hexagonal LaPd3Si2 (space group No. 191) was studied in ML-r2SCAN, where its transverse sound speed equals 2.44 km/s.